However they are worded, all statements below give machine-learned estimates of the named method's results, not calculations or measurements. Some random noise has been added.

Here the pair dissociation energy (energy needed to split the neutral pair into isolated neutral defects) for a pair of adjacent defects in wurtzite AlN comprising substitutional C on the N site and substitutional Mn on the Al site is given by ML-predicted HSE06 as 2.4 eV.
Method: ML-predicted HSE06; property: neutral binding energy (referenced to the two isolated neutral defects, positive if pairing is favoured); structure: the Fe_i defect immediately neighbouring the Cl_i defect in ZnTe; value: about 1.8 eV.
This section concerns a single P atom replacing W with a single As atom replacing W as its nearest neighbour in WS2 (P63/mmc), whose binding energy (neutral pair relative to its separate neutral parts, positive if bound) in ML-predicted HSE06 is 0.9 eV.
Based on ML-predicted HSE06, the pair stabilization energy (energy saved by combining two neutral defects into a neutral complex) for an interstitial Mo atom adjacent to Mo at an interstitial site in AlAs (F-43m) is estimated at about 0.7 eV.
We report the ML-predicted HSE06 pair binding energy for quartz-type GeO2 with the O_i defect sitting right next to the Pt-on-Ge substitution (remark: all defects neutral) as about 1.7 eV.
We report the ML-predicted HSE06 complex binding energy (sum of the two neutral formation energies minus that of the neutral pair) for substitutional Ba on the Ge site with S on the O sublattice as its nearest neighbour in quartz-type GeO2 as 2.36 eV.
The predicted defect-defect binding energy for one As atom in place of a host Te atom with Mn substituting for Cd as its nearest neighbour in CdTe (remark: all defects neutral), using ML-predicted HSE06, is 1.9 eV.
Estimated pair stabilization energy (energy saved by combining two neutral defects into a neutral complex) for N on the As sublattice as a nearest neighbour of Au substituting for Ga in InGaAs2 (P-4m2) (ML-predicted HSE06): 0.0 eV.
Modelling the first-neighbour pair formed by a substitutional Br atom and Y at a site normally held by C in diamond with ML-predicted HSE06, one finds that the binding energy (energy released when two neutral defects form a neutral pair) is 5.7 eV.
Modelling Cu substituting for Sr and a vacancy left by a missing Ti atom on neighbouring sites in tetragonal SrTiO3 with ML-predicted HSE06, one finds that the pair binding energy (neutral charge states, negative if unbound) is 1.6 eV.
The association energy (energy released on pairing, with all species neutral) that ML-predicted HSE06 assigns to a pair of adjacent defects in fluorite CaF2 comprising substitutional Se on the F site and the Cl-on-F substitution is 0.37 eV.
For one N atom in place of a host O atom and a single Cr interstitial side by side in In2O3 (Ia-3), we find the ML-predicted HSE06 binding energy (cost of moving the two defects far apart, all species neutral) to be about 3.4 eV.
Applied to substitutional Si on the Te site and a single Cu atom replacing Cd side by side in CdTe (F-43m), ML-predicted HSE06 gives the association energy (energy released on pairing, with all species neutral) as 0.3 eV.
This section concerns the nearest-neighbour pair of substitutional Nb on the Ga site and a single Cr interstitial in crystalline InGaZnO4, with Ga and Zn ordered in rows, whose pair binding energy (neutral charge states, negative if unbound) in ML-predicted HSE06 is about 0.1 eV.
The ML-predicted HSE06 result for the pairing energy (isolated neutral defects minus neutral pair, positive if bound) of a pair of adjacent defects in orthorhombic Si2N2O comprising the N monovacancy and one Al atom in place of a host Si atom is about 3.2 eV.
